| Compound | Space group | System | Method | Result |
|---|---|---|---|---|
| rhombohedral Cs₂B₁₂Br₁₂ | R3̄ | at 300 K | ML-r²SCAN | monoisotopic lattice thermal conductivity 0.3 W/(m·K) |
| monoclinic Ni₃TiTa₃O₁₁ | Cc | temperature: 300 | ML-r²SCAN | isotope-pure κ_ph at T = 300 K, averaged over directions (BTE, r2SCAN) 4 W/(m·K) |
| rhombohedral Sr₂NCl | R3̄m | at 300 K | ML-r²SCAN | monoisotopic lattice thermal conductivity 4 W/(m·K) |
| monoclinic CrSiP₃O₁₁ | C2/m | at 300 K | ML-r²SCAN | monoisotopic lattice thermal conductivity 5 W/(m·K) |